Within ML-r2SCAN+rVV10 with HSE06 band edges, a MgAu(110) contact on AlBO₃(10-11) (R-3c) (remark: this method failed a lab check) is found to have an electron barrier height of 2.62 eV. Within ML-r2SCAN, Ta3Be2NiC (Fd-3m) is found to have an intrinsic resistivity at 300 K of 105 μΩ-cm. the 1L WS₂/Y(0001) interface was studied in ML-r2SCAN+rVV10 with HSE06 band edges (remark: this method failed a lab check), where its electron barrier height equals 0.57 eV. Within ML-r2SCAN, ZnCoS₂ (P-4m2, tetragonal) (at 300 kelvin) is found to have an isotope-pure lattice thermal conductivity (LTC) of 41 W/m·K.